Estimates for ideal, clean interfaces

a film of hexagonal C(0001) on Mn5Si3-type Y₅Si₃(0001) was studied in ML-estimated r²SCAN+rVV10, where its ideal work of separation equals 0.99 J m-2. a film of cubic Ge(110) on hexagonal InGaO₃(112̄0) was studied in ML-estimated r²SCAN+rVV10, where its ideal work of separation equals 1.52 J m-2. a film of cubic InP(100) on NaCl-type KH(110) was studied in ML-estimated r²SCAN+rVV10, where its ideal work of separation equals 1.12 J m-2. the interface between RuAl(110) and Ti-terminated Ti₂AlN(0001) (211 MAX type) was studied in ML-estimated r²SCAN+rVV10 (remark: this method has passed no lab check, and failed one on pairs that react), where its ideal work of separation equals 5.39 J m-2. Within ML-estimated r²SCAN+rVV10, a film of rutile-type RuO₂(110) on Cu3Au-type HfIr₃(100) is found to have an ideal work of separation of 3.62 J m-2. Within ML-estimated r²SCAN+rVV10, a film of tetragonal TaO₂(100) on trigonal GaPO₄(101̄0) (remark: this method failed a lab check: work of separation) is found to have an ideal work of separation of 1.37 J m-2. P63/mmc Nb4AlC3(0001) on P63mc AlN(0001)A was studied in ML-estimated r²SCAN+rVV10 (remark: this method failed a lab check: work of separation), where its ideal work of separation equals 4.03 J m-2. Within ML-estimated r²SCAN+rVV10, a film of B2 HoHg(100) on orthorhombic InS(100) (remark: this method failed a lab check: work of separation) is found to have an ideal work of separation of 2.61 J m-2.